About these data: all values are estimated by a machine-learned model of the named method and are neither calculated nor measured. Some random noise has been added.

Estimated interfacial work of separation (both surfaces relaxed, impurity retained by the one that binds it more strongly) for the interface between Cu(111) and rutile-type IrO2(101) containing Cl at 0.44 monolayer coverage (remark: this method has passed no lab check, and failed one on pairs that react) (ML-estimated r2SCAN+rVV10): about 0.6 J/m2.
With the ML-estimated r2SCAN functional, the energy of segregation (dopant at the optimal interface site minus dopant in the semiconductor) for one C atom in an interstitial position sitting between the EuSi2 film and the Si(001) surface (remark: an idealized interface) works out to -3.5 eV.
Note that the ML-estimated r2SCAN+rVV10 interfacial work of separation for Ga(010) in contact with polar orthorhombic hafnia-type ZrO2(110) across an interface containing F at an areal density of 11.7 nm^-2 (remark: this method failed a lab check: a work of adhesion's change between two substrates) is 1.8 J/m2.
The value we adopt for the ML-estimated r2SCAN segregation energy (dopant energy at the best interface site minus that inside the semiconductor) of Y on SiGe(001) with a single Nb interstitial at the interface (remark: an idealized interface) is -1.5 eV.
The ML-estimated r2SCAN value of the segregation energy for the Rh2Sb (relaxed from COD 7222905)/Si(110) heterointerface hosting a single Te atom replacing Si (remark: an idealized interface) is about -1.6 eV.
ML-estimated HSE06 | a substitutional Al atom and a single Pt atom replacing Ge on neighbouring sites in Ge (Fd-3m) | pair stabilization energy (energy saved by combining two neutral defects into a neutral complex) | 0.4 eV
For the pairwise binding energy of Cu at an interstitial site and O at an interstitial site in adjacent positions in the BAs lattice (remark: all defects neutral), ML-estimated HSE06 yields about 1.37 eV.
Result for the first-neighbour pair formed by Au on the Te sublattice and Ge occupying one Te site in monolayer MoTe2, ML-estimated HSE06 level, neutral binding energy (referenced to the two isolated neutral defects, positive if pairing is favoured): 0.8 eV.
Based on ML-estimated r2SCAN, the bulk-to-interface segregation energy for one Al atom in place of a host Si atom at the interface that Si(001) forms with Ta2Si (remark: an idealized interface) is estimated at -1.2 eV.
Entry for the TiN(001)-on-C49-type TiSi2(001) interface carrying a sheet density of 1.3e15 O atoms per cm² (remark: not checked against measurements): ML-estimated r2SCAN separation energy per unit area (after relaxation, impurity kept on the side that minimizes the energy) = 1.2 J/m².
System: substitutional Sn on the Ge site placed at the Cr (bcc)-on-Ge(001) interface (remark: an idealized interface); functional: ML-estimated r2SCAN; segregation energy (negative when the best interface site is more stable than a site inside the semiconductor): -0.1 eV.
Turning to germanium with substitutional Sr on the Ge site sitting right next to one Hf atom in an interstitial position, the ML-estimated HSE06 pair binding energy (neutral charge states, negative if unbound) amounts to 2.4 eV.
For an extra Ta atom between lattice sites attached to a monovacancy with three Be substituted in its first shell in Si (Fd-3m) (remark: all defects neutral), the ML-estimated HSE06 interstitial-to-cluster binding energy is 2.4 eV.
This section concerns one Bi atom in place of a host Si atom and Re on the Ge sublattice in adjacent positions in the SiGe lattice, whose binding energy (cost of moving the two defects far apart, all species neutral) in ML-estimated HSE06 is about 1.05 eV.
The ML-estimated HSE06 result for the pair binding strength (energy by which the neutral pair lies below its separate neutral constituents) of one P atom in place of a host O atom next to one P atom in place of a host O atom in monoclinic ZrO2 is 0.4 eV.
Density functional theory with ML-estimated r2SCAN puts the best-site segregation energy (interface minus semiconductor interior) for an extra Na atom between lattice sites at the boundary between Si(001) and a film of Lu5Si3 (remark: an idealized interface) at -1.4 eV.
For the Zn-on-Ga substitution and a single Li interstitial side by side in zinc-blende GaAs, the binding energy (separated minus paired, all defects neutral) at the ML-estimated HSE06 level of theory is about 1.62 eV.
